Surrogate-model predictions

formula, space group, system, functional, remark, result
θ-Al2O3, C2/m, Ni on Al's site next to interstitial Mn, ML-estimated HSE06, -, complex binding energy for (Ni_Al–Mn_i)^• from Ni_Al′ + Mn_i^•• (> 0 is attractive) 1.83 eV
zinc-blende AsGa, F-43m, scandium at the gallium position complexed with the hydrogen interstitial (Sc_Ga–H_i), surrogate HSE06, -, complex binding energy for E_F at the VBM (> 0 is attractive) 0.25 eV
ZB InP, -, hydrogen interstitial complexed with the lithium interstitial (H_i–Li_i), surrogate HSE06, shallow levels aren't counted, transition level ε(0/2+) measured from the VBM 0.82 eV
beta-Si3N4, P63/m, Sn on Si's site next to Zr on Si's site, surrogate HSE06, shallow levels aren't counted, transition level ε(2-/0) measured from the VBM 3.99 eV
4H-CSi, P63mc, fluorine at the carbon position complexed with fluorine at the carbon position (F_C–F_C), surrogate HSE06, -, complex binding energy for (F_C–F_C)^× from F_C^× + F_C^× (> 0 is attractive) 2.36 eV
HfO2, Pca21, Lu on Hf's site next to Se on O's site, ML-predicted HSE06, -, complex binding energy for (Lu_Hf–Se_O)′ from Lu_Hf′ + Se_O^× (> 0 is attractive) 0.09 eV
alpha-quartz GeO2, P3121, aluminum at the germanium position complexed with strontium at the germanium position (Al_Ge–Sr_Ge), ML-predicted HSE06, shallow levels aren't counted, transition level ε(+/2+) measured from the VBM 0.55 eV
ordered Hf0.5Zr0.5O2, Pc, "aluminum at the zirconium position complexed with arsenic at the zirconium position (Al_Zr–As_Zr), atomically ordered alloy", ML-HSE06, shallow levels aren't counted, transition level ε(2-/0) measured from the VBM 3.58 eV
zinc-blende Si0.5Ge0.5, F-43m, "carbon at the silicon position complexed with lanthanum at the silicon position (C_Si–La_Si), atomically ordered alloy", ML-HSE06, shallow levels aren't counted, transition level ε(-/0) measured from the VBM 0.53 eV
zinc-blende GaSb, F-43m, zinc at the gallium position complexed with the fluorine interstitial (Zn_Ga–F_i), ML-HSE06, shallow levels aren't counted, transition level ε(2-/0) measured from the VBM 0.36 eV
alpha-quartz SiO2, P3221, vacancy of O next to interstitial F, surrogate HSE06, -, complex binding energy for (Vac_O–F_i)^• from Vac_O^•• + F_i′ (> 0 is attractive) 4.79 eV
diamond-cubic Ge, Fd-3m, copper on a lattice site complexed with zinc on a lattice site (Cu_Ge–Zn_Ge), ML-HSE06, -, complex binding energy for (Cu_Ge–Zn_Ge)′′′ from Cu_Ge′ + Zn_Ge′′ (> 0 is attractive) -0.03 eV